Estimated by a model fitted to DFT

Formula; Symmetry; System; Method; Remark; Result
wurtzite GaN; -; C_Ga-W_Ga pair; surrogate HSE06; shallow levels aren't counted; depth of the +2/+1 level below the CBM 0.6 eV
ZnO; P63mc; Fe(Zn) diffusing via V(Zn) [-1], wurtzite; estimated HSE06; -; diffusion barrier 1.39 eV